Estimates from a network trained on simulations

Compound & Method & Interface dipole [eV] \\
\hline
film of chromium (111) (Im3̄m) on germanium monosulfide (100) (Pnma) & ML-r²SCAN+rVV10 & -0.5 \\
film of yttrium disilicide (103) (I4₁/amd) on distrontium germanide (100) (Pnma) & ML-r²SCAN+rVV10 & 2.1 \\
film of lead fluorobromide (001) (P4/nmm) on Sr₄P₂O (001) (I4/mmm) & ML-r²SCAN+rVV10 & 1.0 \\
film of bismuth oxyselenide (103) (I4/mmm) on magnesium fluoride (101) (P4₂/mnm) & ML-r²SCAN+rVV10 & -0.5 \\